Estimated by a model fitted to DFT

[ML-predicted r2SCAN+rVV10] Pm-3m MgAu(100) grown on Fm-3m Ag(111): W_sep = 2.1 J/m²
[ML-predicted r2SCAN+rVV10] P6/mmm LaZn5(10-10) grown on Cmcm ZrSi2(010): W_sep = 2.93 J/m²
[ML-predicted r2SCAN+rVV10] I41md TaAs(001) on Pnma HfSi(210): W_sep = 3.64 J/m²
[ML-predicted r2SCAN+rVV10] P4/mmm TiAl(001) on Pm-3m NbIr3(110): W_sep = 6.4 J/m²
[ML-predicted r2SCAN+rVV10] Al(111) coating on TiN(001) (remark: this method has passed no lab check, and failed one on pairs that react): W_sep = 1.32 J/m²
[ML-predicted r2SCAN+rVV10] I4/mmm VNi3(112) grown on Pnma PtSi(101): W_sep = 3.87 J/m²
[ML-predicted r2SCAN+rVV10] P-31c Ti3O(10-11) grown on Pm-3n V3Sb(110): W_sep = 5.12 J/m²
[ML-predicted r2SCAN+rVV10] Fm-3m Th(100) grown on I4/mmm Ca4P2O(001) (remark: this method failed a lab check: work of separation): W_sep = 1.04 J/m²